Predictions of a model fitted to DFT for known or invented materials (not simulated directly).

Calculations on non-crystalline ZrBiGeOx (Zr:Bi:Ge = 59:31:10) with ML-r2SCAN+rVV10 (remark: a learned potential made the glass) yield a ΔEf of -2.81 eV per atom.

With ML-r2SCAN+rVV10, we obtain for non-crystalline W-Zr-O-N (cation ratio W:Zr = 59:41, N/(N+O) = 0.29) (remark: a learned potential made the glass) a ΔEf of -2.28 eV per atom.

Calculations on non-crystalline As–Te–Se (20 at.% As, 25 at.% Te and 55 at.% Se) with ML-r2SCAN+rVV10 (remark: a learned potential made the glass) yield a ΔEf of 0.05 eV per atom.

Calculations on non-crystalline La-Hf-Ba-O-N (cation ratio La:Hf:Ba = 65:26:9, N/(N+O) = 0.22) with ML-r2SCAN+rVV10 (remark: a learned potential made the glass) yield a ΔEf of -3.16 eV per atom.

Calculations on non-crystalline Bi–C–H (12 at.% Bi, 66 at.% C and 22 at.% H, 2.443 g/cm3) with ML-r2SCAN+rVV10 (remark: a learned potential made the glass) yield a ΔEf of 0.35 eV per atom.

Calculations on non-crystalline AlHfTaOx (Al:Hf:Ta = 73:15:12) with ML-r2SCAN+rVV10 (remark: a learned potential made the glass) yield a ΔEf of -3.28 eV per atom.

With ML-r2SCAN+rVV10, we obtain for amorphous As36S39Sb25 (remark: a learned potential made the glass) a ΔEf of -0.05 eV per atom.

Calculations on amorphous Hf66Sr20Zr14 oxide with ML-r2SCAN+rVV10 (remark: a learned potential made the glass) yield a ΔEf of -3.68 eV per atom.